{"formula": "In(101)/Nb2C(0001) stack", "xc": "ML-r2SCAN+rVV10", "remark": "this method failed a lab check", "contact angle [degrees]": 0}
{"formula": "Ca(111)/LaOCl(001) stack", "xc": "ML-r2SCAN+rVV10", "remark": "this method failed a lab check", "contact angle [degrees]": 104}